Ga6Cu2NiB2Sb4Pt11 [Immm]; ML-r2SCAN meta-GGA; elastic constant C33 223 GPa
C2Sc2W [C2/c]; ML-r2SCAN meta-GGA; elastic constant C33 330 GPa
CaHf2AsP [I4mm]; ML-r2SCAN meta-GGA; elastic constant C33 133 GPa
AgPdSn4 [I4/mcm]; ML-r2SCAN meta-GGA; elastic constant C33 104 GPa